Estimates, from a fitted model

ML-estimated average atomic volume [Å³]
CaTb2MgO5: 12.90
Pb0.67Bi0.33: 31.2
TmSb2Au2: 23.1
Na2SrH2O3F4: 12.47
Zn2BGaO5: 10.70
P0.5As0.5Br7: 33.4
Gd0.99Y0.01B2BrO4: 13.74
SiTi2: 15.60
DyFeSe3: 21.7
MnV6IS4O: 16.88
Rb4Ag4Sb2SeS8: 27.5
Bi2Te2Se0.05S0.95: 31.3
Mg17P12: 21.7
SrScBO4: 12.23
CaSmCuO3Cl: 14.54
Sr5SbN5: 20.5
ZnCoTeF2O3 (Pccn, no. 56): 12.97
LaSb3Ru: 24.7
SmCr2TlO8: 15.44
Eu6BH2ICl2: 25.7
KGeAs2S7: 25.0
InH5Te2S8: 19.92
GdP4HO12 (P-1, no. 2): 12.51
KEr0.8Dy0.2Mo2O8: 15.17